Within ML-r²SCAN, La2Pd4PtAs3 in P-4m2 is found to have a highest plasma frequency ωp in any direction of 3.96 eV.

W₉AlU₃ in #125 was studied in ML-r²SCAN, where its average speed of sound equals 2.42 km s⁻¹.